## crystalline Zr3WC4–amorphous Al2O3 interface
ML-r2SCAN results
remark: a learned potential made the glass
unrelaxed work of separation: 1.38 J/m²

## potassium europium selenide KEuSe2 (R-3)
ML-HSE06 results
estimated band gap: 0.45 eV

## ZrN (100) [Fm-3m]/NaErS2 (10-14) [R-3m]
ML-r2SCAN+rVV10 results
remark: this method failed a lab check
work of separation W_sep: 0.91 J/m²

## lithium nickel fluoride LiNi3F12 (P-1), (011) surface plane
ML-r2SCAN results
ionization potential: 9.33 eV

## Ni with Ge in solid solution (500 K)
ML-r2SCAN results
ΔG_seg at grain boundaries: -0.38 eV

## SiO2/HfO2 (amorphous, dipole layer: Po oxide, cation dose: 3.6×10¹⁴/cm²)
ML-r2SCAN results
remark: a learned potential made the glass; this method failed a lab check; the HfO2 is largely crystalline
threshold voltage shift: -0.844 V

## Sc3Mg2Sn2 intermetallic (Immm), (011) surface plane
ML-r2SCAN results
electron work function: 3.49 eV

## SrGeO3/Pb0.5Ca0.5SnO3, coherently strained to (001)-oriented KTaO3
an ML model of a dielectric-dependent hybrid with spin–orbit coupling results
remark: this method failed a lab check
CBO (Ca0.5Pb0.5SnO3 relative to SrGeO3): 1.90 eV